At the ML-r²SCAN+rVV10 level, Sm3BiO6 in Ia-3 (remark: 4f levels left out) shows an estimated band gap of 2.73 eV.
According to ML-r2SCAN meta-GGA, a TmP5O14(010) slab in C2/c (remark: 4f levels left out) has an ionization potential of 8.81 eV.
According to ML-HSE06 hybrid DFT, the point defect Se_In in AgInSe2 in Pna21 (remark: further charges may be stable) has a transition level above valence band (0/-1) of 0.72 eV.
According to an ML model of a dielectric-dependent hybrid + spin-orbit coupling, the interface of LaScxIn1−xO3 (x = 0.5) with BaxPb1−xZrO3 (x = 0.5), (001) orientation, at the in-plane lattice constant of PbSnO3 (remark: this method failed a lab check) has a hole barrier from the first layer into the second of -0.58 eV.
At the ML-r2SCAN meta-GGA level, SrPd(CO3)2 in C2/c (at 300 K) shows an isotopically pure lattice thermal conductivity of 2.97 W/(m K).
According to ML-HSE06 hybrid DFT, K2Mg7Sn2As8 in P-4m2 has an estimated band gap of 0.82 eV.
At the ML-HSE06 + spin-orbit coupling level, In0.5625Ga0.4375P0.375Sb0.625/AlAs0.125Sb0.875 on GaP0.1875Sb0.8125(001) (remark: this method failed a lab check) shows an electron barrier from the first layer into the second of 0.57 eV.
According to ML-RPBE, a Pd8Hf27N24(0001) slab in R32 has an adsorption energy of N by RPBE of 1.54 eV.
At the ML-r2SCAN meta-GGA level, the Si–Hf antisite pair in HfSiO4 in I41/amd (charge: 0) shows an energy to exchange two nearby atoms of 7.86 eV.
At the ML-r2SCAN meta-GGA level, Ca6Ti7Cr2InSb12N2 in R3 shows a shear modulus of 34.6 GPa.
At the ML-r²SCAN+rVV10 with HSE06 band edges level, a CuAu (101)/rock salt-type SrO (001) stack shows an electron barrier of 2.77 eV.
According to ML-r2SCAN meta-GGA, an Au5Sn/4H-SiC (000-1) stack has an interface energy of 1.13 J/m².
According to an ML model of the study of adsorption in HSE06+D4 (starting from r²SCAN+rVV10's structures), a CaZn2P2(01-14) slab in P-3m1 has an adsorption energy of CO by HSE06+D4 of -0.46 eV.
According to ML-r²SCAN+rVV10, tetragonal ZnF2 (100) covered by trigonal MgI2 (0001), coincidence cell 2 (remark: this method failed a lab check) has a work of separation of 0.16 J/m².
According to ML-r2SCAN meta-GGA, LaSiBO5 stillwellite in P31 (T = 300 K) has an isotopically pure lattice thermal conductivity of 4.0 W/(m K).
According to ML-r2SCAN meta-GGA, the Pd–Al antisite pair in Pd5AlSe in P4/mmm (charge: 0) has an energy to exchange two nearby atoms of 1.69 eV.